# Neural-network predictions for real and hypothetical materials (not first-principles results)

With an ML model of a dielectric-dependent hybrid + SOC, we obtain for the interface of β-(In0.125Ga0.875)2O3 with β-(Al0.625Ga0.375)2O3, coherently strained to (001)-oriented β-Al1.5In0.5O3 (remark: this method failed a lab check) a valence-band edge of the first layer above that of the second layer of 0.19 eV.

With an ML model of a dielectric-dependent hybrid + SOC, we obtain for KTaO3/SrSn0.25Ti0.75O3 on CaTiO3(001) (remark: this method failed a lab check) a valence-band edge of the first layer above that of the second layer of -0.22 eV.

Calculations on KTaO3/PbHf0.5Ti0.5O3 on KNbO3(001) with an ML model of a dielectric-dependent hybrid + SOC (remark: this method failed a lab check) yield a valence-band edge of the first layer above that of the second layer of -1.07 eV.

Calculations on the interface of BiGaO3 with Ba0.5Ca0.5Sn0.75Ti0.25O3, coherently strained to (001)-oriented SrTiO3 with an ML model of a dielectric-dependent hybrid + SOC (remark: this method failed a lab check) yield a valence-band edge of the first layer above that of the second layer of 1.45 eV.

Calculations on the interface of NaTaO3 with PbHfO3, coherently strained to (001)-oriented SrTiO3 with an ML model of a dielectric-dependent hybrid + SOC (remark: this method failed a lab check) yield a valence-band edge of the first layer above that of the second layer of -1.13 eV.

With an ML model of a dielectric-dependent hybrid + SOC, we obtain for Ba0.5Pb0.5TiO3/KNbO3 on LSAT(001) (remark: this method failed a lab check) a valence-band edge of the first layer above that of the second layer of 1.17 eV.

With an ML model of a dielectric-dependent hybrid + SOC, we obtain for the interface of β-(Al0.625Ga0.375)2O3 with β-(In0.125Ga0.875)2O3, coherently strained to (010)-oriented β-Al0.25Ga1.75O3 (remark: this method failed a lab check) a valence-band edge of the first layer above that of the second layer of -0.04 eV.

With an ML model of a dielectric-dependent hybrid + SOC, we obtain for Sr0.5Pb0.5Hf0.5Ge0.5O3/BaZr0.5Ti0.5O3 on Sr0.5Pb0.5SnO3(001) (remark: this method failed a lab check) a valence-band edge of the first layer above that of the second layer of 0.76 eV.

Calculations on the interface of PbSnO3 with LaScO3, coherently strained to (001)-oriented SrTiO3 with an ML model of a dielectric-dependent hybrid + SOC (remark: this method failed a lab check) yield a valence-band edge of the first layer above that of the second layer of 0.51 eV.

Calculations on the interface of K0.5Na0.5NbO3 with SrTiO3, coherently strained to (001)-oriented AgTaO3 with an ML model of a dielectric-dependent hybrid + SOC (remark: this method failed a lab check) yield a valence-band edge of the first layer above that of the second layer of -0.25 eV.

Calculations on the interface of Y0.5Bi0.5Al0.75Sc0.25O3 with KNbO3, coherently strained to (001)-oriented PbTiO3 with an ML model of a dielectric-dependent hybrid + SOC (remark: this method failed a lab check) yield a valence-band edge of the first layer above that of the second layer of 0.82 eV.

With an ML model of a dielectric-dependent hybrid + SOC, we obtain for the interface of Ca0.5Pb0.5Zr0.25Ti0.75O3 with Sr0.5Pb0.5HfO3, coherently strained to (001)-oriented BaSn0.5Ti0.5O3 (remark: this method failed a lab check) a valence-band edge of the first layer above that of the second layer of 0.21 eV.

Calculations on the interface of La0.5Y0.5Al0.5Ga0.5O3 with LaAlO3, coherently strained to (001)-oriented CaTiO3 with an ML model of a dielectric-dependent hybrid + SOC (remark: this method failed a lab check) yield a valence-band edge of the first layer above that of the second layer of -0.23 eV.

Calculations on the interface of NaSbO3 with La0.5Y0.5ScO3, coherently strained to (001)-oriented KTaO3 with an ML model of a dielectric-dependent hybrid + SOC (remark: this method failed a lab check) yield a valence-band edge of the first layer above that of the second layer of -0.64 eV.

With an ML model of a dielectric-dependent hybrid + SOC, we obtain for KTa0.5Sb0.5O3/KTaO3 on KTaO3(001) (remark: this method failed a lab check) a valence-band edge of the first layer above that of the second layer of -0.30 eV.

Calculations on the interface of K0.5Na0.5NbO3 with LaAl0.75Sc0.25O3, coherently strained to (001)-oriented CaHfO3 with an ML model of a dielectric-dependent hybrid + SOC (remark: this method failed a lab check) yield a valence-band edge of the first layer above that of the second layer of 0.13 eV.

With an ML model of a dielectric-dependent hybrid + SOC, we obtain for the interface of β-Al1.5In0.25Ga0.25O3 with β-AlGaO3, coherently strained to (−201)-oriented β-Ga2O3 (remark: this method failed a lab check) a valence-band edge of the first layer above that of the second layer of 0.01 eV.

With an ML model of a dielectric-dependent hybrid + SOC, we obtain for the interface of BaHf0.5Sn0.5O3 with CaZrO3, coherently strained to (001)-oriented BaTiO3 (remark: this method failed a lab check) a valence-band edge of the first layer above that of the second layer of -0.13 eV.

With an ML model of a dielectric-dependent hybrid + SOC, we obtain for β-Al0.25In0.25Ga1.5O3/β-Al0.75Ga1.25O3 on β-Al0.25In0.25Ga1.5O3(010) (remark: this method failed a lab check) a valence-band edge of the first layer above that of the second layer of -0.02 eV.

Calculations on the interface of KNbO3 with PbTiO3, coherently strained to (001)-oriented Ba0.5Sr0.5Hf0.25Sn0.75O3 with an ML model of a dielectric-dependent hybrid + SOC (remark: this method failed a lab check) yield a valence-band edge of the first layer above that of the second layer of -0.75 eV.

Calculations on the interface of YInO3 with SrZrO3, coherently strained to (001)-oriented AgTaO3 with an ML model of a dielectric-dependent hybrid + SOC (remark: this method failed a lab check) yield a valence-band edge of the first layer above that of the second layer of 0.70 eV.

Calculations on NaTaO3/CaSnO3 on AgNbO3(001) with an ML model of a dielectric-dependent hybrid + SOC (remark: this method failed a lab check) yield a valence-band edge of the first layer above that of the second layer of 0.48 eV.

With an ML model of a dielectric-dependent hybrid + SOC, we obtain for LaScO3/PbZr0.75Sn0.25O3 on BaTiO3(001) (remark: this method failed a lab check) a valence-band edge of the first layer above that of the second layer of -0.64 eV.

Calculations on the interface of β-(Al0.375Ga0.625)2O3 with β-AlIn0.5Ga0.5O3, coherently strained to (010)-oriented β-Al0.25Ga1.75O3 with an ML model of a dielectric-dependent hybrid + SOC (remark: this method failed a lab check) yield a valence-band edge of the first layer above that of the second layer of 0.05 eV.